formula & functional & remark & Schottky barrier height for electrons [eV] \\
\hline
LaCd(110)/CsS(011) & ML-r²SCAN+rVV10 with HSE06 band edges & this method failed a lab check & 0.65 \\
MoP(0001)/InP(110) & ML-r²SCAN+rVV10 with HSE06 band edges & this method failed a lab check & 0.41 \\
LaNi2(110)/YCuS2(100) & ML-r²SCAN+rVV10 with HSE06 band edges & this method failed a lab check & 0.63 \\
Ta2C(0001)/orthorhombic CaSnO3(100) & ML-r²SCAN+rVV10 with HSE06 band edges & this method failed a lab check & 0.00 \\
MnPt(001)/orthorhombic SrTiO3(100) & ML-r²SCAN+rVV10 with HSE06 band edges & this method failed a lab check & 0.30 \\
Ni2Si(001)/cubic GeTe(100) & ML-r²SCAN+rVV10 with HSE06 band edges & this method failed a lab check & 0.42 \\
NdGa2(0001)/IrAs3(110) & ML-r²SCAN+rVV10 with HSE06 band edges & this method failed a lab check; 4f levels left out & 1.01 \\
P63/mcm Zr5Al3C(10-10) on Fm-3m YN(100) & ML-r²SCAN+rVV10 with HSE06 band edges & this method failed a lab check & -0.29 \\